README: all listed values are machine-learned estimates of what the stated method would give and should not be cited as calculations or measurements. Some random noise has been added.

In the case of a vacancy with four Al on neighbouring lattice sites in diamond cubic silicon after capturing the iron interstitial (remark: all defects neutral), the interstitial trapping energy from surrogate hybrid DFT (HSE06) is 2.0 eV.
[surrogate hybrid DFT (HSE06)] The interstitial detachment energy (cost of moving the added interstitial far from the cluster, all species neutral) for an interstitial chromium atom attached to the vacancy-dopant cluster Sb2V in α-Ge is about 2.57 eV.
The pairing energy (neutral pair from neutral constituents, positive if bound) for Li on Si's site next to interstitial Zr in zinc-blende SiGe (F-43m, an ordered alloy), according to surrogate hybrid DFT (HSE06), is about 2.71 eV.
For a vacant site bordered by three Sn and one Sb in substitutional positions in diamond cubic Si (Fd-3m), the total complex binding energy (summed formation energies of the neutral constituents minus that of the neutral cluster) expected from surrogate hybrid DFT (HSE06) is about 3.72 eV.
Property: binding energy (positive if they attract) (between neutral defects); system: La on Ge's site next to interstitial Ag in diamond-cubic Ge (Fd-3m); surrogate hybrid DFT (HSE06) value: 2.1 eV.
Q: What is the surrogate hybrid DFT (HSE06) incremental interstitial binding energy for the platinum interstitial held at a single Al4V defect in diamond cubic elemental silicon (Fd-3m, #227) (remark: all defects neutral)? A: 3.47 eV.
For a vacancy decorated with two Sn and one Mg on adjacent substitutional sites in germanium (remark: all defects neutral), surrogate hybrid DFT (HSE06) gives the cumulative binding energy as about 2.81 eV.
